Surrogate-model predictions for possibly hypothetical materials (not first-principles results):

Within ML-r2SCAN, Y8CP3Se3 (R-3m) is found to have an energy of formation of -1.69 eV per atom.
La3IrSe2 (#70) was studied in ML-r2SCAN+rVV10, where its bulk modulus equals 67 GPa.
Within ML-r2SCAN with HSE06 band edges, nitrogen incorporated on the oxygen sublattice in Ba2SrO3 (#71) (growth conditions most conducive to defect formation) (remark: further charges may be stable) is found to have a formation energy with Fermi level in mid gap of 1.17 eV.
Within ML-r2SCAN, CaLa2GaPd (#11) is found to have an energy of formation of -0.55 eV per atom.
YBi7Au8O24 (#6) was studied in ML-r2SCAN, where its hole mass equals 2.36 m_e.
Hf2OsSn (P4/mmm) was studied in ML-r2SCAN, where its plasma frequency equals 4.09 eV.
Nb3Mn8Ga(11-20) (#156) was studied in ML-r2SCAN, where its surface energy equals 2.07 J/m².
Within ML-r2SCAN, Ti35Zn2Fe21Pd (#123) is found to have an estimated band gap of 0.00 eV.
Within ML-r2SCAN, RhBi2 on an α-Ga2O3(0001) substrate is found to have an interface energy of 1.30 J/m².
Within ML-r2SCAN, a-Fe-P-Ti (12 at.% P and 11 at.% Ti, balance Fe) (remark: a learned potential made the glass) is found to have a formation energy of -0.10 eV/atom.
Within ML-r2SCAN+rVV10, P4/nmm AgLaOS(001) on P-3m1 ZrTe2(0001) (remark: this method failed a lab check) is found to have a work of separation of 0.76 J/m².
Cs5Ge3ON5 (Ima2) was studied in ML-r2SCANh, where its energy of formation equals -0.46 eV per atom.